Approximate values from a learned model for possibly hypothetical materials:

ML-r2SCAN+rVV10 run on 1L SnSe2 in contact with Rh(111) finished: work of separation without relaxation = 3.25 J m-2
ML-r2SCAN+U run on Rh16Mo15O48S [Cc] finished: ΔE_f = -1.49 eV per atom
ML-r2SCAN+rVV10 run on ZnAg3Te4 [I-42m] finished: plasma frequency = 3.49 eV
ML-r2SCAN run on Mn6Te4RuS6 [R3m] finished: estimated band-gap energy = 0.00 eV
ML-r2SCAN+rVV10 with HSE06 band edges run on Bi2Se3(0001)/ZnSe(111)A interface finished: barrier height for holes going from Bi2Se3 to ZnSe = -0.73 eV
ML-r2SCAN+rVV10 run on Cu3Ge(001)/MgGeO3(110) interface (remark: this method failed a lab check) finished: work of separation per unit area = 0.68 J m-2
ML-r2SCAN run on ZnSn2 [Fm-3m] finished: plasma frequency = 9.06 eV
ML-r2SCAN+U+rVV10 run on CrOCl [Pmmn], (101) slab, from the bulk band edges finished: valence band maximum below the vacuum level = 7.05 eV
ML-r2SCAN run on BiAu3Ba6 [P21/m] finished: plasma frequency = 1.24 eV
ML-r2SCAN run on GdSi/AlN(0001) finished: interfacial energy = 1.73 J m-2
ML-r2SCAN run on Sn4Ni [P3121], neutral nickel vacancy (V_Ni), Ni-rich chemical potentials finished: formation energy E_f = 1.13 eV
ML-r2SCAN with hybrid band edges run on NScO4/4H-SiC gate stack (remark: a learned potential made the glass; this method failed a lab check) finished: electron tunneling barrier = 0.91 eV
ML-r2SCAN+rVV10 run on AlPd4 [Immm], (110) slab finished: work function Φ = 4.93 eV
ML-HSE06 on a learned potential's paths run on TiFr2S2O [P21], sulfur vacancy (V_S) diffusion, ion charge: -2, path: the easiest finished: diffusion energy barrier = 0.72 eV
ML-r2SCAN run on ZrBSi [Cmcm], (151) slab finished: work function Φ = 3.77 eV
ML-r2SCAN run on MnMg6N5 [P63/mcm] (remark: without LO-TO splitting) finished: highest-frequency Γ mode without LO–TO splitting = 802 cm⁻¹
ML-PBEsol+U run on CoRh2O4 [Imma] (remark: without LO-TO splitting) finished: highest-frequency Γ mode without LO–TO splitting = 625 cm⁻¹
ML-r2SCAN run on MgSc3N [C2/m] finished: plasma frequency = 2.02 eV
an ML model of a dielectric-dependent hybrid+SOC run on PbTi0.5Ge0.5O3/AgSbO3 on LSAT(001) (remark: this method failed a lab check) finished: barrier height for holes going from PbTi0.5Ge0.5O3 to AgSbO3 = 0.34 eV
an ML model of the study of adsorption in HSE06+D4 (starting from r2SCAN+rVV10's structures) run on ErAgTe2 [R-3m], (0001) slab finished: HSE06-D4 adsorption energy of CO = -0.52 eV
ML-HSE06 run on Ba2MgGe2OS6 [P-1], (010) surface, from the bulk band edges finished: valence band maximum below the vacuum level = 6.23 eV
ML-r2SCAN run on GaZnRuPd [F-43m] finished: G = 85 GPa
ML-HSE06 run on CuZn7LuC7O23 [C2/m] finished: estimated band-gap energy = 2.94 eV
ML-r2SCAN run on HfSc4Tc2B2O15 [C2] finished: estimated band-gap energy = 1.82 eV
ML-r2SCAN+rVV10 and HSE06 run on BaK6Te4 [P-31m] finished: electronic part of the relative permittivity (ε_el) = 3.68
an ML model of a dielectric-dependent hybrid+SOC run on PbTiO3–SrZrO3 heterointerface on a (001) SrTiO3 substrate (remark: this method failed a lab check) finished: barrier height for holes going from PbTiO3 to SrZrO3 = 1.55 eV
ML-r2SCAN run on CaSnC2O6 [P4/mbm] finished: ε(0) = 21.8
ML-r2SCAN+U run on Ni2InMn3As6F44 [C2/m] finished: electron effective mass = 4.3 mₑ
ML-r2SCAN run on AlLi2BS4 [I-4], Li_S–S_Li double antisite, charge: 0 finished: energy cost of swapping two nearby atoms = 4.75 eV
ML-r2SCAN run on Ag2SmGe2 [I4/mmm], (112) slab finished: work function Φ = 4.33 eV
ML-HSE06 run on CsLa3F10 [Fm-3m], (211) surface, from the bulk band edges finished: valence band maximum below the vacuum level = 9.29 eV
ML-HSE06 run on BaMnTi2O6 [R-3], (10-14) slab, from the bulk band edges finished: valence band maximum below the vacuum level = 5.71 eV